All results below come from a machine-learned surrogate that estimates what the named method would give; none is a calculation or measurement. Some random noise has been added.

The ML-r2SCAN meta-GGA functional places the film-substrate work of separation (including relaxation, with the impurity remaining on the surface where it is more stable) for an overlayer of Sn(100) on VN(001) with 6.6 atoms of carbon per square nanometre at the buried interface (remark: not checked against measurements) at 0.6 J/m^2.
Modelling one boron atom in an interstitial position at the buried interface of Sb-covered Si(111) (remark: an idealized interface) with ML-r2SCAN meta-GGA, one finds that the interfacial segregation energy is about -2.5 eV.
With ML-r2SCAN+rVV10, the relaxed separation work (lower of the values for leaving the impurity on the film or on the substrate) for Ba(110) on MgO(001) with chlorine at 0.83 monolayer coverage trapped beneath the film (remark: this method failed a lab check: a work of adhesion's change between two substrates) is 0.33 J/m^2.
Q: What is the ML-r2SCAN meta-GGA dopant segregation energy (positive if the dopant prefers the semiconductor interior to every interface site) for the Mo3Ge/Si(111) interface with an interstitial silver atom (remark: an idealized interface)? A: about -2.2 eV.
If you need the relaxed film-substrate work of separation for the Cu(111)/ZnTiO3(0001) boundary decorated with 1.1e15 nitrogen atoms per square centimetre (remark: not checked against measurements), ML-r2SCAN meta-GGA gives 0.1 J/m^2.
